These calculated values have been blurred a little, so none is exact

HfO2 (Pca21), Si on Hf's site next to interstitial O; approximate hybrid DFT (HSE06) (remark: the host may rearrange around O_i(+2)); binding energy (positive if they attract) (Si_Hf(0) + O_i(+2) → Si_Hf–O_i(+2)): 1.68 eV